Estimated by a model fitted to DFT

[ML-r2SCAN+rVV10] Os(0001) on Ta-ended TaN(0001) (tungsten carbide structure) (remark: this method has passed no lab check, and failed one on pairs that react): W_sep = 6.7 J/m2
[ML-r2SCAN+rVV10] orthorhombic SrNbO3(010)/antiperovskite Ti3AlC(100): W_sep = 4.5 J/m2
[ML-r2SCAN+rVV10] Pbam Ti9Se2(010) on Fd-3m PrPt2(100): W_sep = 2.8 J/m2
[ML-r2SCAN+rVV10] cubic CoSi2(110)/orthorhombic Ru2Si(100): W_sep = 4.5 J/m2
[ML-r2SCAN+rVV10] hexagonal MoC(10-10)/half-Heusler TmNiSb(110) (remark: this method failed a lab check: work of separation): W_sep = 3 J/m2
[ML-r2SCAN+rVV10] Pm-3m TmTl(111) on I4/mcm Zr2Ni(110): W_sep = 3.2 J/m2
[ML-r2SCAN+rVV10] P4/mmm NbIr(101) on Fm-3m ErAs(100): W_sep = 2.5 J/m2
[ML-r2SCAN+rVV10] P63/mmc Ti(10-11) on P63/mmc K3Sb(0001) (remark: this method failed a lab check: work of separation): W_sep = 0.9 J/m2
[ML-r2SCAN+rVV10] Fm-3m Fe3Si(111) on P4/nmm BiOI(001) (remark: this method failed a lab check: work of separation): W_sep = 0.6 J/m2
[ML-r2SCAN+rVV10] rhombohedral Ba3Nb2O8(0001)/palmierite-type Ba3V2O8(0001): W_sep = 1.5 J/m2
[ML-r2SCAN+rVV10] hexagonal Zr(0001)/hexagonal SrIn2P2(0001) (remark: this method failed a lab check: work of separation): W_sep = 2.6 J/m2
[ML-r2SCAN+rVV10] hexagonal Hf5Si3(10-10)/fluorite-type PtIn2(110): W_sep = 3.1 J/m2
[ML-r2SCAN+rVV10] cubic TaC(100)/tetragonal NiSi3P4(100) (remark: this method failed a lab check: work of separation): W_sep = 1.1 J/m2
[ML-r2SCAN+rVV10] pyrite-type CuS2(100)/β-Mo2N(001): W_sep = 2.7 J/m2
[ML-r2SCAN+rVV10] tetragonal NbTe4(110)/face-centered cubic Ag(110): W_sep = 1 J/m2
[ML-r2SCAN+rVV10] Fm-3m Na2O(110) on Pnma Ca3SiO(100): W_sep = 1.3 J/m2
[ML-r2SCAN+rVV10] hexagonal YCuO2(11-22)/tetragonal LaOBr(001): W_sep = 0.7 J/m2
[ML-r2SCAN+rVV10] Pm-3m CsPbCl3(100) on I4mm BaSrTi2O6(110) [perovskite (100)]: W_sep = 1.1 J/m2
[ML-r2SCAN+rVV10] cubic Ir(110)/trigonal Co2AlSi2(0001): W_sep = 5 J/m2
[ML-r2SCAN+rVV10] cubic FeNi3(110)/trigonal SiTe2(0001): W_sep = 2.4 J/m2
[ML-r2SCAN+rVV10] hcp Er(10-10)/monoclinic Ni5Ge3(110): W_sep = 3.7 J/m2
[ML-r2SCAN+rVV10] trigonal Ti6O(10-10)/β-Ta2N(0001): W_sep = 4.7 J/m2
[ML-r2SCAN+rVV10] L21 Co2FeSi(110)/orthorhombic Cr3C2(100): W_sep = 4.9 J/m2
[ML-r2SCAN+rVV10] cubic FeNi3(100)/bcc Nb(100): W_sep = 4.6 J/m2